At the ML-r2SCAN+D4 level, TiTeBr (Pmmn) shows a modulus of rigidity (G) of 16.6 GPa.
According to ML-r²SCAN, Ca4Y3Sc4In3O5 (P-1) has a modulus of rigidity (G) of 46.6 GPa.
At the ML-r2SCAN+rVV10 level, LiTl4Cl5 (P-1) shows a modulus of rigidity (G) of 7.0 GPa.
According to ML-r²SCAN, BaV14Ag6Sn9Os7 (Pm) has a modulus of rigidity (G) of 44.3 GPa.